Figure 3. Structure of Cs3CrCl6, whose ML-estimated bulk modulus is 16 GPa.

Figure 3. Structure of GaAsTeO6, whose ML-estimated energy gap is 4.15 eV.

Figure 3. Structure of KGeCuTe3, whose ML-estimated energy gap is 1.48 eV.

Figure 3. Structure of BaSm1.4Nd0.6S4, whose ML-estimated energy gap is 2.09 eV.